Predictions of a model fitted to DFT (not calculations)

- ScMgAg3(010) surface (Cmcm): ML-RPBE ΔE_O (RPBE) -1.1 eV
- AgCr2Te4(311) surface (Fd-3m): an ML model of the study of adsorption in HSE06+D4 (starting from r²SCAN's structures) HSE06+D4 adsorption energy of sulfur -0.3 eV
- Fe2Al (I4/mmm), (001) surface: ML-r²SCAN r2SCAN-calculated carbon adsorption energy ΔE_C 1.6 eV
- ScCuC2(001) surface (P4/nmm): an ML model of the study of adsorption in HSE06+D4 (starting from r²SCAN's structures) HSE06+D4 adsorption energy of hydrogen -0.4 eV
- LuHfZrRu3(111) surface (Amm2): ML-RPBE ΔE_N (RPBE) -1.2 eV
- TiSe2(0001) surface (P-3m1): an ML model of the study of adsorption in HSE06 (starting from r²SCAN's structures) CH3 adsorption energy (HSE06) 1.3 eV
- ZrV6Sn6(21-31) surface (P6/mmm): ML-RPBE ΔE_CO* (RPBE) -2.1 eV
- MnIrRu2(001) surface (Pmmn): ML-r²SCAN r2SCAN-calculated hydrogen adsorption energy ΔE_H -0.6 eV
- Mg6Cu16Ga7 (Fm-3m), (111) surface: ML-RPBE ΔE_H (RPBE) -0.2 eV
- MgMn2Se4(100) surface (Fd-3m): ML-RPBE ΔE_O (RPBE) 1.3 eV
- Sr4In2C(101) surface (I41/amd): ML-RPBE ΔE_N (RPBE) -0.6 eV
- Cu3Pd4(017) surface (Immm): ML-RPBE ΔE_N (RPBE) 0.9 eV